Neural-network predictions for materials that may not exist (not first-principles results):

When Sr₂Ta₃AgAs₄Pd₂ (#71) is calculated with ML-r²SCAN, the vibrational free energy F_vib at T = 600 K is -189 meV/atom. We ran ML-r²SCAN on Ga₄VSiB₂ (#140) and found that its vibrational free energy F_vib at T = 600 K is -94 meV/atom. When Tl₂SrCuN₆O₁₂ (#129) is calculated with ML-r²SCAN, the vibrational free energy F_vib at T = 600 K is -67 meV/atom. When Pd₃Cs₂S₄ (#69) is calculated with ML-r2SCAN+rVV10, the vibrational free energy F_vib at T = 600 K is -171 meV/atom. When K₇PC₇O₈F₂₈ (#2) is calculated with ML-r²SCAN, the vibrational free energy F_vib at T = 600 K is -53 meV/atom. We ran ML-r²SCAN on Er4Zr4Ir3Au (F-43m) and found that its vibrational free energy F_vib at T = 600 K is -219 meV/atom. We ran ML-r2SCAN+rVV10 on FeCd₃Te₃As₂Se₄ (#2) and found that its vibrational free energy F_vib at T = 600 K is -219 meV/atom. When Al4GaRhO9 (C2/m) is calculated with ML-r²SCAN, the vibrational free energy F_vib at T = 600 K is 8 meV/atom. We ran ML-r²SCAN on PtCaSeO₆ (#149) and found that its vibrational free energy F_vib at T = 600 K is -22 meV/atom. When GaIn5Se8 (F-43m) is calculated with ML-r²SCAN, the vibrational free energy F_vib at T = 600 K is -212 meV/atom. We ran ML-r²SCAN on InMg₂CuS₄ (#121) and found that its vibrational free energy F_vib at T = 600 K is -125 meV/atom. We ran ML-r2SCAN+rVV10 on Cu₃Cs₂S₄ (#69) and found that its vibrational free energy F_vib at T = 600 K is -176 meV/atom. We ran ML-r²SCAN on Al₁₆Pd₇Nb₆ (#198) and found that its vibrational free energy F_vib at T = 600 K is -106 meV/atom. When Cr₅Li₅B₁₀H₅S₁₂O₁₈ (#9) is calculated with ML-r2SCAN+U+rVV10, the vibrational free energy F_vib at T = 600 K is 18 meV/atom. We ran ML-r2SCAN+U on NiTiB₂O₆ (#148) and found that its vibrational free energy F_vib at T = 600 K is 25 meV/atom. When Ga₆Ca₄O₁₂Te (#217) is calculated with ML-r²SCAN, the vibrational free energy F_vib at T = 600 K is -69 meV/atom. When Ca₂BaF₈ (#12) is calculated with ML-r²SCAN, the vibrational free energy F_vib at T = 600 K is -113 meV/atom. When Ta₅B₃ (#140) is calculated with ML-r²SCAN, the vibrational free energy F_vib at T = 600 K is -83 meV/atom. When CrLaBaO₄ (#107) is calculated with ML-r2SCAN+U, the vibrational free energy F_vib at T = 600 K is -81 meV/atom. We ran ML-r2SCAN+rVV10 on potassium tetrachloroplatinate (#123) and found that its vibrational free energy F_vib at T = 600 K is -182 meV/atom. We ran ML-r2SCAN+U on NaScMo3O8 (P3m1) and found that its vibrational free energy F_vib at T = 600 K is -35 meV/atom. When CdCaS₂ (#62) is calculated with ML-r2SCAN+rVV10, the vibrational free energy F_vib at T = 600 K is -161 meV/atom. When RuSi₂O₆ (#15) is calculated with ML-r²SCAN, the vibrational free energy F_vib at T = 600 K is 12 meV/atom. When HfCaSi₂O₇ (#5) is calculated with ML-r²SCAN, the vibrational free energy F_vib at T = 600 K is -13 meV/atom.